Estimated by a model fitted to DFT

Within estimated HSE06, the C_O-Se_O pair in polar orthorhombic HfO2 (remark: shallow levels aren't counted) is found to have a -2/-4 level, VBM-referenced of 6.03 eV.
Within ML-HSE06 hybrid DFT, a Hf dopant on a Ga site paired with interstitial vanadium in wurtzite GaN (remark: shallow levels aren't counted) is found to have an ε(3+/2+) − E_v of 1.53 eV.
A complex of Fe at an Al site and Zn in place of one Al atom in α-Al2O3 was studied in ML-predicted HSE06 (remark: shallow levels aren't counted), where its transition level above valence band (-1/-2) equals 4.78 eV.
Cl on C's site next to Cl on C's site in 4H-SiC was studied in ML-predicted HSE06 (remark: shallow levels aren't counted), where its -1/-2 thermodynamic level (from VBM) equals 3.11 eV.
Lanthanum in place of one zirconium atom beside an arsenic atom occupying a zirconium site in monoclinic ZrO2 was studied in ML-HSE06 (remark: shallow levels aren't counted), where its 0/-2 thermodynamic level (from VBM) equals 3.43 eV.